Y2Pb5Sn3 (Cmmm); ML-r2SCAN; estimated band gap 0.0 eV
Ge5Mn4P4 (I4/m, no. 87); ML-r2SCAN; estimated band gap 0.0 eV
AlS(SH)·H2S (Cmc21); ML-r²SCAN+U+rVV10; estimated band gap 3.7 eV
Sc3Bi (R-3m, no. 166); ML-r2SCAN; estimated band gap 0.0 eV
Al2SrBiO6 (R-3, no. 148); ML-r2SCAN; estimated band gap 0.0 eV
Nd2Al2Au (Cmmm, no. 65); ML-r2SCAN (remark: 4f levels left out); estimated band gap 0.0 eV
InSiTe3 (P-31m); ML-r2SCAN; estimated band gap 0.7 eV
KY2Bi20Cu12O24S10 (P4mm); ML-r²SCAN+rVV10; estimated band gap 0.0 eV